| formula | space group | method | normalized volume derivative of the magnetic moment, (V/M)(dM/dV) |
|---|---|---|---|
| Zn-Mn-Ir-Ga compound ZnMnIr4Ga2 | P4/mmm, #123 | ML-r²SCAN | 0.58 |
| Mn3V2O8 | Cmce | ML-r2SCAN+U | 0.05 |
| Ce-Ni-Bi compound CeNiBi | F-43m, #216 | ML-r2SCAN+rVV10 | 1.37 |
| Ba3Zn3CdCo2F18 | C222_1, #20 | ML-r2SCAN+U | -0.02 |
| V-Au compound V5Au | Cmmm, #65 | ML-r²SCAN | 6.83 |
| Hf2Zr2In6NiPd | R3m, #160 | ML-r²SCAN | 3.09 |
| Ni-Ir-La compound Ni9IrLa2 | P4/mmm, #123 | ML-r²SCAN | 1.41 |
| Y-Ni-Ga compound YNiGa6 | P4/mmm, #123 | ML-r²SCAN | 1.36 |